Surrogate-model predictions

ML-predicted hybrid DFT (HSE06) gives the complex formed by an Al substitutional on Hf and a Cu interstitial defect in monoclinic HfO2 [P21/c, #14] an Eb ((Al(Hf)-Cu(i)) (q = -2) from Al(Hf) (q = -1) + Cu(i) (q = -1), > 0 is attractive) of 0.47 eV. ML-predicted DFT (r2SCAN) predicts that diffusion of the Sn(Ge)-V(Ge) complex in Ge (doubly positive) has a migration barrier of 1.3 eV.